{"formula": "C8H14CoClO2Si", "sg": "P21", "xc": "ML-r²SCAN+rVV10", "m_h* [m₀]": 24.7}
{"formula": "BaSr2Be6Al3As9", "sg": "P63, No. 173", "xc": "ML-r2SCAN", "m_h* [m₀]": 0.43}
{"formula": "Na2Ag4PtCl14", "sg": "C2/c", "xc": "ML-r²SCAN+rVV10", "m_h* [m₀]": 6.8}
{"formula": "Na2TeBr6", "sg": "P21, No. 4", "xc": "ML-r²SCAN+rVV10", "m_h* [m₀]": 3.3}
{"formula": "half-Heusler LiZnSb", "xc": "ML-r²SCAN+rVV10", "m_h* [m₀]": 0.270}
{"formula": "CsSrScCl6", "sg": "P312, No. 149", "xc": "ML-r²SCAN+rVV10", "m_h* [m₀]": 10.3}
{"formula": "Ba2Co2ClF7", "sg": "P21/m, No. 11", "xc": "ML-r²SCAN+U", "m_h* [m₀]": 17.0}
{"formula": "NaLaTh2As2N2", "sg": "R3m", "xc": "ML-r2SCAN", "m_h* [m₀]": 0.86}
{"formula": "Ca2CoAs2", "sg": "R32, No. 155", "xc": "ML-r²SCAN+rVV10", "m_h* [m₀]": 1.51}
{"formula": "BaZrSe3", "sg": "Pnma, No. 62", "xc": "ML-r2SCAN", "m_h* [m₀]": 0.66}
{"formula": "Cs2VFe3Si2O12", "sg": "Pna21, No. 33", "xc": "ML-r²SCAN+U", "m_h* [m₀]": 10.8}
{"formula": "NaSb(BO3)2", "sg": "R-3, No. 148", "xc": "ML-r2SCAN", "m_h* [m₀]": 5.4}
{"formula": "SrIn2ZrN4", "sg": "P3", "xc": "ML-r2SCAN", "m_h* [m₀]": 1.96}
{"formula": "Te2PbBr6", "sg": "P-31m, No. 162", "xc": "ML-r²SCAN+U+rVV10", "m_h* [m₀]": 1.38}
{"formula": "LaCeGeI2", "sg": "P1, No. 1", "xc": "ML-r²SCAN+rVV10", "m_h* [m₀]": 4.9}
{"formula": "Se11H9ClCr4O4", "sg": "P-1, No. 2", "xc": "ML-r²SCAN+rVV10", "m_h* [m₀]": 4.1}
{"formula": "GaGeCO6", "sg": "P-1, No. 2", "xc": "ML-r²SCAN+rVV10", "m_h* [m₀]": 8.1}
{"formula": "HgMg3Se4", "sg": "P-43m, No. 215", "xc": "ML-HSE06 with spin-orbit coupling where it matters, averaged at 300 K, over all directions", "average effective mass of holes with the HSE06 hybrid functional [m₀]": 1.14}
{"formula": "C10H12ClNO", "sg": "P-1, No. 2", "xc": "ML-r2SCAN", "m_h* [m₀]": 9.0}
{"formula": "Cs5UTiCl2F10", "sg": "Immm", "xc": "ML-r²SCAN+U", "m_h* [m₀]": 40}
{"formula": "Cs2KHgF6", "sg": "I4/mmm, No. 139", "xc": "ML-r2SCAN", "m_h* [m₀]": 7.8}
{"formula": "La3Hf3VP2O18", "sg": "P3, No. 143", "xc": "ML-r2SCAN", "m_h* [m₀]": 8.8}
{"formula": "Co2(CN2)3", "sg": "R-3c", "xc": "ML-r2SCAN", "m_h* [m₀]": 2.32}
{"formula": "KSbO2Se", "sg": "P-421m", "xc": "ML-r2SCAN", "m_h* [m₀]": 2.53}
{"formula": "SrMgOTe", "sg": "Cmc21, No. 36", "xc": "ML-r2SCAN", "m_h* [m₀]": 0.83}
{"formula": "Mg2MnH6", "sg": "Fm-3m, No. 225", "xc": "ML-r2SCAN", "m_h* [m₀]": 8.5}
{"formula": "Rb2Ag2ThS4", "sg": "C2/m", "xc": "ML-r²SCAN+rVV10", "m_h* [m₀]": 1.19}
{"formula": "Zn2CrAsO6", "sg": "P21/m, No. 11", "xc": "ML-r²SCAN+U", "m_h* [m₀]": 4.7}
{"formula": "Os2Si3", "sg": "Pbcn, No. 60", "xc": "ML-r2SCAN", "m_h* [m₀]": 0.49}
{"formula": "Li2MgZrTe4", "sg": "R3m", "xc": "ML-r2SCAN", "m_h* [m₀]": 0.50}
{"formula": "In3(AlF4)F2", "sg": "Cmcm", "xc": "ML-r²SCAN+rVV10", "m_h* [m₀]": 1.24}
{"formula": "Sr4MnTiO8", "sg": "Cmmm", "xc": "ML-r²SCAN+U", "m_h* [m₀]": 2.22}